Estimates, from a fitted model

For each compound: ML-estimated melting point [K]; ML-estimated bulk modulus [GPa]; ML-estimated volume per atom [Å³/atom]; ML-estimated Debye temperature [K]
Im-3m CaCr: 1100 34 27 252
NbRh2: 2000 260 14.9 393
ErNdS3: 1900 80 23 284
HfP2S6: 1000 14 25 180
CdH<sub>2</sub>: 450 28 12.4 243
Rb<sub>2</sub>LaBr<sub>5</sub>: 910 16 36 146
NbB<sub>4</sub>Pt<sub>2</sub>: 1900 280 10.3 430
K<sub>3</sub>Sb<sub>2</sub>: 900 16 40 167